Surrogate-model predictions

When the rhombohedral Ga2O3(01-12)/tetragonal ScPO4(110) interface is calculated with ML-estimated r2SCAN+rVV10, the interface separation energy is 0.99 J m-2. We ran ML-estimated r2SCAN+rVV10 on the cubic HfW2(100)/cubic MgPd(111) interface and found that its interface separation energy is 3.96 J m-2. We ran ML-estimated r2SCAN+rVV10 on the L12 NbIr3(110)/bcc Nb(110) interface and found that its interface separation energy is 5.74 J m-2. We ran ML-estimated r2SCAN+rVV10 on the rock-salt NaI(100)/tetragonal NaMgAs(001) interface and found that its interface separation energy is 0.41 J m-2. When the cubic LaMg(100)/cubic ScN(100) interface is calculated with ML-estimated r2SCAN+rVV10 (remark: this method failed a lab check: work of separation), the interface separation energy is 1.12 J m-2. When the trigonal CaI2(0001)/rhombohedral CdCl2(0001) interface is calculated with ML-estimated r2SCAN+rVV10, the interface separation energy is 0.15 J m-2. We ran ML-estimated r2SCAN+rVV10 on the hexagonal Nb4AlC3(0001)/cubic Xe(111) interface (remark: this method failed a lab check: work of separation) and found that its interface separation energy is 0.26 J m-2. When Mg(0001) on Si-ended Ti3SiC2(0001) (312 MAX type) is calculated with ML-estimated r2SCAN+rVV10 (remark: this method has passed no lab check, and failed one on pairs that react), the work of interfacial separation per unit area is 1.86 J m-2. We ran ML-estimated r2SCAN+rVV10 on Ir(111) on MoN-ended MoN(11−20) (δ-MoN type) (remark: this method has passed no lab check, and failed one on pairs that react) and found that its work of interfacial separation per unit area is 4.18 J m-2. When the hcp Os(10-11)/trigonal PtSe2(0001) interface is calculated with ML-estimated r2SCAN+rVV10, the interface separation energy is 2 J m-2. When the L12 ThRh3(111)/CsCl-type HoHg(111) interface is calculated with ML-estimated r2SCAN+rVV10, the interface separation energy is 3.17 J m-2. When the TiO2(112) [I4_1/amd]/cubic Cu3TaSe4(110) interface is calculated with ML-estimated r2SCAN+rVV10, the interface separation energy is 0.43 J m-2. We ran ML-estimated r2SCAN+rVV10 on the tetragonal Ti4O5(101)/cubic CoSi2(111) interface and found that its interface separation energy is 3.74 J m-2. When the tetragonal SnF4(001)/tetragonal InGaAs2(001) [zincblende (100)] interface is calculated with ML-estimated r2SCAN+rVV10, the interface separation energy is 0.6 J m-2. When the fcc Co(100)/α-CdP2(110) interface is calculated with ML-estimated r2SCAN+rVV10 (remark: this method failed a lab check: work of separation), the interface separation energy is 2.92 J m-2. We ran ML-estimated r2SCAN+rVV10 on P63/mmc Os(10-10) on P63/mmc Ta4AlC3(0001) and found that its interface separation energy is 6.27 J m-2.